crystal; symmetry; functional; remark; result
ScRu on Si(111); -; ML-r2SCAN; -; interface energy per unit area -0.72 J/m^2
Sb(0001) on MoN(10−10) (δ-MoN structure); -; ML-r2SCAN+rVV10; this method failed a lab check; W_sep 0.65 J/m^2
As2C3Cr5; Cc; ML-r2SCAN; -; predicted E_gap 0.00 eV
amorphous Ge55Te24S21; -; ML-r2SCAN with HSE06's shift; "a learned potential made the glass; this method failed a lab check"; predicted E_g (Tauc) 0.43 eV
Pt2Ge/InP(100) metal-semiconductor junction; -; ML-r2SCAN; -; interface energy per unit area 0.30 J/m^2
BC8Rb; P-6; ML-r2SCAN; without LO-TO splitting; highest-frequency Γ mode without LO–TO splitting 1514 cm⁻¹
crystalline Nb3Ta on ZrO2, with 7 O/nm² at the interface; -; ML-r2SCAN; "a learned potential made the glass; this method failed a lab check"; effective work function 3.88 eV
double-layer YOBr; -; ML-r2SCAN+rVV10; this method failed a lab check; work of separation W_sep 0.242 J/m^2
Tl(0001) deposited on corundum-structured Al2O3(01−12); -; ML-r2SCAN+rVV10 with HSE06 band edges; -; Φ_Bn 3.73 eV
C9H13As5O5; I4/mcm; ML-r2SCAN+rVV10; -; predicted E_gap 3.11 eV
a-Hf26.7B5.1Si2.4O65.8; -; ML-r2SCAN+rVV10; a learned potential made the glass; ρ 8.10 g/cm^3
hexagonal Re(0001) covered by hexagonal SrCuAs(0001); -; ML-r2SCAN+rVV10; this method failed a lab check; W_sep 1.53 J/m^2
Ca5FeMn4O10; P-1; ML-HSE06; -; predicted E_gap 3.16 eV
Ba2CaSb2; Pnma; ML-r2SCAN and r2SCAN+rVV10; -; ε_∞ 8.0
rhombohedral Bi2Te2Se(0001) covered by tetragonal Cu2ZnGeS4(001); -; ML-r2SCAN+rVV10; this method failed a lab check; W_sep 0.45 J/m^2
cubic LiBr(110) on a rhombohedral CaCN2(01-12) substrate; -; ML-r2SCAN+rVV10 with HSE06 band edges; -; hole barrier from LiBr into CaCN2 -0.85 eV